Estimated by a model fitted to DFT

Task: estimate the surrogate HSE06 result for the F_{i}-La_{Ga} associate in gallium nitride GaN.
Answer: binding energy (positive if they attract) (La_Ga(0) + F_i(0) → La_Ga–F_i(0)) 0.85 eV

Q: What does surrogate HSE06 give for the Ni_{i}-V_{Si} associate in 4H-SiC (remark: shallow levels aren't counted)?
A: The transition level above valence band (+1/0) is 0.54 eV.

Task: estimate the ML-predicted HSE06 result for Mo on Ga's site next to interstitial K in zinc-blende GaSb in F-43m.
Answer: binding energy (positive if they attract) (Mo_Ga(0) + K_i(+1) → Mo_Ga–K_i(+1)) 0.19 eV

Task: estimate the ML-estimated HSE06 result for Sb on Al's site next to Si on Al's site in wurtzite AlN in P63mc.
Answer: binding energy (positive if they attract) (Fermi level at the conduction band's bottom) 1.31 eV

Q: What does ML-HSE06 give for P on Si's site next to Sn on Si's site in beta-Si3N4 in P63/m (remark: shallow levels aren't counted)?
A: The transition level above valence band (-3/-5) is 5.63 eV.

Task: estimate the ML-predicted HSE06 result for the N_{O}-C_{O} associate in monoclinic Ga2O3 (remark: shallow levels aren't counted).
Answer: transition level below conduction band (+5/+4) 3.53 eV

Task: estimate the ML-predicted HSE06 result for P_{i} diffusion in aluminum arsenide AlAs (triply positive).
Answer: migration barrier 1.4 eV

Q: What does surrogate HSE06 give for the Zn_{Ga}-Ca_{In} associate in CuAu-I ordered GaInAs2 in P-4m2 (atomically ordered alloy)?
A: The binding energy (positive if they attract) (between neutral defects) is -0.05 eV.